Within ML-r2SCAN, SrCa2S3 in P-3m1 is found to have a modulus of rigidity (G) of 40.0 GPa.

the junction between PbTi0.25Ge0.75O3 and KTaO3, pseudomorphic on SrTiO3(001) was studied in an ML model of a dielectric-dependent hybrid with spin–orbit coupling (remark: this method failed a lab check), where its VBO (PbTi0.25Ge0.75O3 − KTaO3) equals 1.07 eV.

Within ML-r2SCAN, the Ir(Ni) alloy at 550 K is found to have a ΔG_seg at grain boundaries of -0.22 eV.

Within ML-r²SCAN+rVV10 with HSE06 band edges, a Fm-3m MgS(100)/P6_3/mmc MoS2(0001) heterostructure is found to have a VBO (MgS − MoS2) of -0.26 eV.

Within ML-r²SCAN with HSE06 band edges, the InGaAs2(110)–TiPt3 interface (remark: this method failed a lab check) is found to have a Schottky barrier to the conduction band of -0.07 eV.

The (10-1) surface plane of CuSeO3 in P2_1/m (from the bulk band edges) was studied in ML-HSE06, where its valence band maximum below the vacuum level equals 7.18 eV.

Zn6SnTe8Pd in P21/m was studied in ML-r²SCAN+rVV10, where its formation enthalpy equals -0.41 eV per atom.

The (107) surface plane of uranium titanium ruthenium carbide (U2Ti3RuC3) in I4/mmm was studied in ML-r2SCAN, where its E_surf equals 2.01 J/m2.

silver indium tungsten oxide (AgInW2O8) in I-4 was studied in ML-r2SCAN, where its predicted band gap E_g equals 2.25 eV.

Within an ML model of a dielectric-dependent hybrid with spin–orbit coupling, the junction between Ba0.5Pb0.5HfO3 and Ca0.5Pb0.5ZrO3, pseudomorphic on SrHfO3(001) (remark: this method failed a lab check) is found to have a VBO (Ba0.5Pb0.5HfO3 − Ca0.5Pb0.5ZrO3) of -0.56 eV.

Within ML-r²SCAN+rVV10, a-La–Nb–Ta–O (20.3 at.% La, 10.3 at.% Nb, 3.8 at.% Ta and 65.6 at.% O) (remark: a learned potential made the glass) is found to have a Young's modulus of 80 GPa.

Within ML-HSE06 with spin–orbit coupling, the junction between InAlAs (In content 37.5%) and Al0.375Ga0.625As0.75P0.25, pseudomorphic on GaAs(001) (remark: this method failed a lab check) is found to have a VBO (In0.375Al0.625As − Al0.375Ga0.625As0.75P0.25) of 0.09 eV.

Within ML-r²SCAN+rVV10, SnCdAg2Te3Se in Cm (remark: without LO-TO splitting) is found to have a highest optical phonon frequency at Γ of 212 cm-1.

Ra3Mo2O9 in P31m was studied in ML-r2SCAN, where its formation enthalpy equals -2.72 eV per atom.

Ni3AgRu3Rh9 in C2/m was studied in ML-PBEsol with spin–orbit coupling, where its bulk resistivity at room temperature equals 29.7 micro-ohm cm.

the Ca-Mg-Rh-Ga compound CaMgRh2Ga2 in P-3m1 was studied in ML-r2SCAN, where its B_0 equals 86 GPa.

Within ML-HSE06, the (0001) surface plane of lithium cadmium oxide (Li2Cd2O3) in P6_322 (from the bulk band edges) is found to have a valence band maximum below the vacuum level of 5.35 eV.

Within ML-r²SCAN+rVV10, amorphous W69La31 at 2.581 g/cm³ (remark: a learned potential made the glass) is found to have a formation energy relative to the pure elements of 0.57 eV per atom.

Within ML-r²SCAN+rVV10, HgAgK2PSe in P-3m1 is found to have a formation enthalpy of -0.63 eV per atom.

The (0001) surface plane of zirconium tungsten carbide (ZrWC2) in R-3m was studied in an ML model of the study of adsorption in HSE06+D4 (starting from r²SCAN's structures), where its energy change on oxygen adsorption using the HSE06 hybrid functional with Grimme's D4 dispersion equals -1.73 eV.

Within ML-r²SCAN+rVV10, an isolated Co impurity in C in P6_3/mmc is found to have a heat of solution ΔH_sol from the pure element of 5.32 eV.

Within ML-HSE06, a-Al–Ge–O (22.6 at.% Al, 14.5 at.% Ge and 62.9 at.% O) (remark: a learned potential made the glass) is found to have a predicted E_gap (incl. tail states) of 4.84 eV.

Within ML-r2SCAN, ytterbium rhenium oxide (YbRe3O12) in P6_3/m is found to have an electron band mass of 48 mₑ.

the Si0.7Al0.3Se1.13N0.48/4H-SiC interface was studied in ML-r²SCAN with hybrid band edges (remark: a learned potential made the glass; this method failed a lab check), where its electron injection barrier equals 1.31 eV.